At the ML-HSE06 level, Al<sub>3</sub>Gd<sub>3</sub>Mo<sub>3</sub>Na<sub>2</sub>S<sub>13</sub> (space group Pc) shows an estimated band gap of 2.0 eV.

According to ML-r²SCAN with HSE06 band edges, substitutional Mn on the Si site in BaN<sub>8</sub>OSi<sub>6</sub> (space group Imm2) (remark: further charges may be stable) has a transition level above valence band (0/-1) of 2.3 eV.